Surrogate-model predictions

According to ML-DFT-HSE06, Hf on Zr's site next to W on Zr's site in monoclinic ZrO2 in P21/c has an association energy (positive means attraction) for neutral defects of 0.02 eV.

According to ML-DFT-HSE06, F on O's site next to Li on Al's site in alpha-Al2O3 in R-3c has an association energy (positive means attraction) for Fermi energy at the valence band edge of 0.12 eV.

According to surrogate DFT-HSE06, a boron substitutional on hafnium next to a zirconium substitutional on hafnium in hafnium oxide in #29 has an association energy (positive means attraction) for Fermi level at the host's own trapped hole's level of 0.12 eV.

At the surrogate DFT-HSE06 level, C on O's site next to Li on Y's site in cubic Y2O3 in Ia-3 shows an association energy (positive means attraction) for C_O⁴⁺ + Li_Y²⁻ ⇌ (C_O-Li_Y)²⁺ of 4.31 eV.

According to surrogate DFT-HSE06, a substitutional palladium atom next to the copper interstitial in diamond cubic silicon in #227 has an association energy (positive means attraction) for Fermi energy at the valence band edge of 0.09 eV.

At the surrogate DFT-HSE06 level, a beryllium substitutional on silicon next to a zinc substitutional on silicon in β-silicon nitride shows an association energy (positive means attraction) for Be_Si¹⁻ + Zn_Si¹⁻ ⇌ (Be_Si-Zn_Si)²⁻ of 0.12 eV.

At the ML-DFT-HSE06 level, a hafnium substitutional on aluminum next to a tungsten substitutional on aluminum in w-aluminum nitride shows an association energy (positive means attraction) for Hf_Al¹⁺ + W_Al¹⁺ ⇌ (Hf_Al-W_Al)²⁺ of -0.25 eV.

According to ML-DFT-HSE06, an aluminum substitutional on zinc next to a native zinc interstitial in wurtzite zinc oxide has an association energy (positive means attraction) for Al_Zn¹⁺ + Znᵢ²⁺ ⇌ (Al_Zn-Znᵢ)³⁺ of -1.08 eV.

At the estimated DFT-HSE06 level, a cadmium substitutional on titanium next to a sodium substitutional on titanium in tetragonal strontium titanate in #140 shows an association energy (positive means attraction) for neutral defects of 0.58 eV.

According to ML-predicted DFT-HSE06, an arsenic substitutional on indium next to a gallium substitutional on indium in zincblende indium phosphide in #216 has an association energy (positive means attraction) for Fermi energy at mid-gap of 0.03 eV.

According to surrogate DFT-HSE06, the carbon interstitial next to the vanadium interstitial in cubic gallium arsenide has an association energy (positive means attraction) for Cᵢ¹⁻ + vanadiumᵢ⁰ ⇌ (Cᵢ-vanadiumᵢ)¹⁻ of 1.5 eV.

According to surrogate DFT-HSE06, interstitial Co next to interstitial Cr in 4H-SiC in P63mc has an association energy (positive means attraction) for Coᵢ⁰ + Crᵢ⁰ ⇌ (Coᵢ-Crᵢ)⁰ of 1.21 eV.

According to surrogate DFT-HSE06, a copper substitutional on silicon next to a phosphorus substitutional on silicon in zircon (ZrSiO₄) has an association energy (positive means attraction) for Cu_Si⁰ + P_Si¹⁺ ⇌ (Cu_Si-P_Si)¹⁺ of 0.31 eV.

At the ML-estimated DFT-HSE06 level, a beryllium substitutional on zinc next to a magnesium substitutional on indium in IGZO in #10 (compositionally ordered alloy) shows an association energy (positive means attraction) for Be_Zn¹⁺ + Mg_In⁰ ⇌ (Be_Zn-Mg_In)¹⁺ of 0.14 eV.

According to ML-predicted DFT-HSE06, As on La's site next to Ti on La's site in hexagonal La2O3 in P-3m1 has an association energy (positive means attraction) for Fermi energy at mid-gap of 0.47 eV.

According to surrogate DFT-HSE06, K on B's site next to N on As's site in cubic BAs in F-43m has an association energy (positive means attraction) for K_B⁰ + N_As⁰ ⇌ (K_B-N_As)⁰ of 1.99 eV.